Learned estimates of DFT results for known or invented materials.

ML-r²SCAN+U+rVV10 run on Na₃K₃VBr₈ (sodium potassium vanadium bromide) (R3̄m) finished: hole mass = 19.5 m_e
ML-r²SCAN+rVV10 run on Cl₃IPbRbTl (P1̄) finished: hole mass = 0.85 m_e
ML-r²SCAN+rVV10 run on SmAgTe₂ (samarium silver telluride) (P2₁/c) finished: hole mass = 0.41 m_e
ML-r²SCAN+U run on Ti3In8GaF23 (P1) finished: hole mass = 3.08 m_e
ML-DFT-r2SCAN run on O₉P₃Ti (P6̄c2) finished: hole mass = 14.7 m_e
ML-DFT-r2SCAN run on As₅O₉Rb₃ (P31m) finished: hole mass = 4.3 m_e
ML-r²SCAN+U run on Cu₃GaO₆ (copper gallium oxide) (Ibca) finished: hole mass = 3.08 m_e
ML-r²SCAN+U run on CLiO₈Y₄ (P2₁) finished: hole mass = 11.2 m_e
ML-DFT-r2SCAN run on Y₂ZnTiO₆ (yttrium zinc titanium oxide) (P1̄) finished: hole mass = 2.21 m_e
ML-r²SCAN+rVV10 run on Cs₂Pt₃TiSe₆ (cesium platinum titanium selenide) (Fmmm) finished: hole mass = 1.31 m_e
ML-r²SCAN+U run on Zn2Mg2Ta2O9 (P-3c1) finished: hole mass = 2.60 m_e
ML-r²SCAN+U run on La2TbTiO6 (Cc) finished: hole mass = 13.8 m_e
ML-r²SCAN+U run on RbZnCrF₆ (rubidium zinc chromium fluoride) (Imma) finished: hole mass = 9.9 m_e
ML-r²SCAN+U run on Co₁₀F₂₁O₃Sr₂ (P4₂/mnm) finished: hole mass = 19.1 m_e
ML-DFT-r2SCAN run on Na₂TaNbO₆ (sodium tantalum niobium oxide) (P2) finished: hole mass = 4.1 m_e
ML-DFT-r2SCAN run on Nb₆O₂₄SrZr₄ (R3̄) finished: hole mass = 8.5 m_e